ML-r2SCAN meta-GGA gives La3Pd2Au [R-3c] a phonon contribution to the Helmholtz free energy (T = 600 K) of -264 meV/atom.